Approximate values: calculated results with some random noise added.

Method: approximate r²SCAN; property: three-dimensional migration energy; structure: migration of the F interstitial in bixbyite In2O3 (charge state -1); value: about 1.86 eV.
The approximate r2SCAN+rVV10 with HSE06 band edges prediction for the electron barrier from Cu2ZnGeSe4 into SiSe2 of the orthorhombic SiSe2(110)/tetragonal Cu2ZnGeSe4(001) interface is about -0.18 eV.
System: tetragonal MnIr(101) on tetragonal NbBO4(110) (remark: this method failed a lab check: a barrier's change between two metals on one substrate); functional: approximate r2SCAN+rVV10 with HSE06 band edges; barrier height Φ_Bp: about 4.34 eV.
At the approximate r²SCAN level, the relative energy of the most stable configuration found at 3.85 Å separation (q = +1, closest pair set to zero) for the complex formed by a substitutional In impurity and a substitutional Se impurity (InSi–SeSi) in Si is about 1.0 eV.
